ScPdCu (P-62m), Vac_Pd (q = 0) center / ML-r²SCAN / change of the net moment by a vacancy -0.001 μB
ZnMn2 (Fd-3m), Vac_Mn (q = 0) center / ML-r²SCAN / change of the net moment by a vacancy 3.438 μB
MnPt3Ga4 (R-3m), Vac_Mn (q = 0) center / ML-r²SCAN / change of the net moment by a vacancy 2.501 μB
ZnSiS2 (Pnma), Vac_Zn (q = 0) center / ML-r2SCAN+rVV10 / change of the net moment by a vacancy 0.001 μB
Fe8Si8Ni7Au (P-4m2), neutral Fe vacancy / ML-r²SCAN / change of the net moment by a vacancy 0.181 μB
Ni4Ta2O9 (Pbcn), Vac_O (q = 0) center / ML-r2SCAN+U+rVV10 / change of the net moment by a vacancy -0.002 μB
Ca2Bi2Te5 (P-3m1), Vac_Te (q = 0) center / ML-r2SCAN+rVV10 / change of the net moment by a vacancy 0.002 μB
ordered Rb0.5K0.5Au2P (I-4m2), Vac_Rb (q = 0) center / ML-r2SCAN+rVV10 / change of the net moment by a vacancy -0.001 μB
K2Pt3Ga (R-3m), Vac_Pt (q = 0) center / ML-r²SCAN / change of the net moment by a vacancy 0.001 μB
GaSnO2 (Cm), neutral Sn vacancy / ML-r²SCAN / change of the net moment by a vacancy -0.003 μB
Li10Hf2Cd5Ge3O20 (I-42m), Vac_O (q = 0) center / ML-r²SCAN / change of the net moment by a vacancy 0.003 μB
LaRuGe2Si (I4mm), Vac_La (q = 0) center / ML-r²SCAN / change of the net moment by a vacancy 0.000 μB
SrAsO3 (I4/mcm), neutral O vacancy / ML-r²SCAN / change of the net moment by a vacancy -0.003 μB
Cu13Ta16C48 (P-6m2), Vac_C (q = 0) center / ML-r²SCAN / change of the net moment by a vacancy 0.003 μB
TiCoCu2 (Amm2), Vac_Cu (q = 0) center / ML-r²SCAN / change of the net moment by a vacancy 0.026 μB
Cd2IrHfO6 (Fm-3m), neutral O vacancy / ML-r2SCAN+rVV10 / change of the net moment by a vacancy -0.026 μB
Ta4SiN3 (P6_3/mmc), Vac_N (q = 0) center / ML-r²SCAN / change of the net moment by a vacancy -0.004 μB
ZnAuTi2 (Fm-3m), Vac_Zn (q = 0) center / ML-r²SCAN / change of the net moment by a vacancy 0.130 μB
Ca3LaGe8Pt8 (I4/mmm), Vac_Pt (q = 0) center / ML-r²SCAN / change of the net moment by a vacancy 0.000 μB
Ca3MgFe2(CO3)6 (P-1), Vac_O (q = 0) center / ML-r2SCAN+U / change of the net moment by a vacancy 0.002 μB
Te2O (P6_3mc), Vac_Te (q = 0) center / ML-r2SCAN+rVV10 / change of the net moment by a vacancy -0.003 μB
kesterite Ag2ZnSnTe4, Vac_Te (q = 0) center / ML-r²SCAN / change of the net moment by a vacancy 0.002 μB
ordered Ta0.75Nb0.25O5P (P4), Vac_O (q = 0) center / ML-r²SCAN / change of the net moment by a vacancy 0.004 μB
Y4GaN5 (Cmc21), neutral N vacancy / ML-r²SCAN / change of the net moment by a vacancy -0.001 μB
La2ZnGa6 (P-62m), Vac_La (q = 0) center / ML-r²SCAN / change of the net moment by a vacancy 0.000 μB
Fe5Sb3 (Cmmm), Vac_Sb (q = 0) center / ML-r²SCAN / change of the net moment by a vacancy 0.471 μB
CdGa32Sc3N36 (P3m1), Vac_N (q = 0) center / ML-r²SCAN / change of the net moment by a vacancy -0.004 μB
Ti2Mn9Cl (P4/mmm), Vac_Mn (q = 0) center / ML-r²SCAN / change of the net moment by a vacancy 1.963 μB
HfPdAl (P-62m), Vac_Al (q = 0) center / ML-r²SCAN / change of the net moment by a vacancy 0.001 μB
Ti4SnN3 (P6_3/mmc), Vac_N (q = 0) center / ML-r²SCAN / change of the net moment by a vacancy 0.000 μB
AcAlN (P4/nmm), Vac_N (q = 0) center / ML-r²SCAN / change of the net moment by a vacancy -0.002 μB
Ba3LaTa3O12 (R3), Vac_O (q = 0) center / ML-r²SCAN / change of the net moment by a vacancy 0.003 μB